Estimated by a model fitted to DFT

Calculations on Al-site Ag adjacent to N-site O in wurtzite AlN with ML-HSE yield an association energy (Ag_Al (q = 0) + O_N (q = +1) ⇌ (Ag_Al-O_N) (q = +1), > 0 is attractive) of 0.76 eV.
With estimated HSE, we obtain for Au on Si's site next to Be on Si's site in diamond cubic Si in Fd-3m an association energy (Fermi energy at the valence band edge, > 0 is attractive) of 1.7 eV.
Calculations on Mg on Zr's site next to P on Zr's site in HfZrO4 in Pc (an ordered alloy) with estimated HSE yield an association energy (neutral pair from neutral constituents, > 0 is attractive) of 4.26 eV.
Calculations on Al-site Sn adjacent to a vacancy on the Al sublattice in corundum (Al2O3) with surrogate HSE yield an association energy (Sn_Al (q = +1) + V_Al (q = -1) ⇌ (Sn_Al-V_Al) (q = 0), > 0 is attractive) of 1.19 eV.
Calculations on a C interstitial defect adjacent to a vanadium interstitial defect in c-In2O3 with ML-HSE (remark: shallow levels aren't counted) yield a (2+/1+) thermodynamic transition level above the valence band edge of 2.03 eV.
Calculations on Ga-site K adjacent to a Li interstitial defect in α-GaN with ML-predicted HSE (remark: shallow levels aren't counted) yield a (0/1−) thermodynamic transition level below the conduction band edge of 2.27 eV.
With ML-estimated HSE, we obtain for Si on O's site next to Zn on Zr's site in monoclinic ZrO2 in P21/c an association energy (neutral pair from neutral constituents, > 0 is attractive) of 6.12 eV.
Calculations on interstitial Zr (Zr_i) diffusion in anatase TiO2 in I41/amd (q = +2) with ML-HSE yield a migration barrier of 1.45 eV.